crystal, theory, remark, static k value
"a-Te-In-As-Ge (13 at.% In, 9 at.% As and 8 at.% Ge, balance Te)", ML-DFT-r2SCAN, a learned potential made the glass, 28.6
a-Si-La-Al-O (cation ratio Si:La:Al = 72:15:13), ML-DFT-r2SCAN, a learned potential made the glass, 6.74
"a-Si-Zr-H (42 at.% Zr and 12 at.% H, balance Si, 2.248 g/cm3)", ML-DFT-r2SCAN, a learned potential made the glass, 17.3
amorphous Ge15Si8Te77, ML-DFT-r2SCAN, a learned potential made the glass, 23.5
a-In-Zn-W-O (cation ratio In:Zn:W = 58:27:15), ML-DFT-r2SCAN, a learned potential made the glass, 16.8
a-IWO (W:In = 65:35), ML-DFT-r2SCAN, a learned potential made the glass, 11.1
amorphous Si82Sn14In4 oxide, ML-DFT-r2SCAN, a learned potential made the glass, 4.96
a-Nb-Y-O (cation ratio Nb:Y = 76:24), ML-DFT-r2SCAN, a learned potential made the glass, 22.0
a-Si-Bi-O (cation ratio Si:Bi = 53:47), ML-DFT-r2SCAN, a learned potential made the glass, 12.6
amorphous Al37Zr32Si31 oxide, ML-DFT-r2SCAN, a learned potential made the glass, 10.2
a-ZnTe9, ML-DFT-r2SCAN, a learned potential made the glass, 35.4
amorphous W17S18Se65, ML-DFT-r2SCAN, a learned potential made the glass, 9.4
"a-Te-Si-Ge (34 at.% Si and 7 at.% Ge, balance Te)", ML-DFT-r2SCAN, a learned potential made the glass, 11.2
a-Hf-Al-Zr-O (cation ratio Hf:Al:Zr = 59:23:18), ML-DFT-r2SCAN, a learned potential made the glass, 17.9
amorphous Zr32Ti32Ta20Al16 oxide, ML-DFT-r2SCAN, a learned potential made the glass, 21.1
amorphous Zr54Hf24La22 oxide, ML-DFT-r2SCAN, a learned potential made the glass, 23.2
"a-As-Te-Mg (16 at.% Te and 6 at.% Mg, balance As)", ML-DFT-r2SCAN, a learned potential made the glass, 19.2
a-Hf32.4Lu3.9Si2.7O30.5N30.5, ML-DFT-r2SCAN, a learned potential made the glass, 23.0
"a-Te-As-Sn (22 at.% As and 17 at.% Sn, balance Te)", ML-DFT-r2SCAN, a learned potential made the glass, 35.4
a-Hf-Al-Si-O (cation ratio Hf:Al:Si = 40:34:26), ML-DFT-r2SCAN, a learned potential made the glass, 10.6
a-Al18.5La14Zr8.7O44.1N14.7, ML-DFT-r2SCAN, a learned potential made the glass, 18.8
a-Zr-Pb-Al-O (cation ratio Zr:Pb:Al = 48:27:25), ML-DFT-r2SCAN, a learned potential made the glass, 19.4
amorphous Cu58Ti33K9 oxide, ML-DFT-r2SCAN, a learned potential made the glass, 17.7
a-Si31.7Mg11.7O19.2N37.3, ML-DFT-r2SCAN, a learned potential made the glass, 8.8
a-AsP3, ML-DFT-r2SCAN, a learned potential made the glass, 11.1
"a-Se-Ge-As (26 at.% Ge and 8 at.% As, balance Se)", ML-DFT-r2SCAN, a learned potential made the glass, 8.4
a-La-Si-W-O (cation ratio La:Si:W = 52:31:17), ML-DFT-r2SCAN, a learned potential made the glass, 15.3
a-Ta-Si-O (cation ratio Ta:Si = 86:14), ML-DFT-r2SCAN, a learned potential made the glass, 15.6
amorphous As69Zn19Te12 oxide, ML-DFT-r2SCAN, a learned potential made the glass, 10.6
amorphous Si65Ta20Ge15 oxide, ML-DFT-r2SCAN, a learned potential made the glass, 5.69
a-Si-Al-P-O (cation ratio Si:Al:P = 55:33:12), ML-DFT-r2SCAN, a learned potential made the glass, 4.59
a-Zn-Zr-Si-In-O (cation ratio Zn:Zr:Si:In = 40:25:21:14), ML-DFT-r2SCAN, a learned potential made the glass, 13.8